Estimates for ideal, clean interfaces

- Sr(111) coating on rutile-structured IrO2(101): ML-estimated r2SCAN+rVV10 (remark: this method has passed no lab check, and failed one on pairs that react) work of separation W_sep 3.16 J m-2
- Immm Ti3B4(001) on Pmmn Cu3Al(100): ML-estimated r2SCAN+rVV10 work of separation W_sep 3.04 J m-2
- P6/mmm CoSn(10-10) deposited on P6_3mc BeO(10-10): ML-estimated r2SCAN+rVV10 (remark: this method failed a lab check: work of separation) work of separation W_sep 1.06 J m-2
- I4/mmm VNi3(001) on Pm-3n V3Sn(100): ML-estimated r2SCAN+rVV10 work of separation W_sep 4.68 J m-2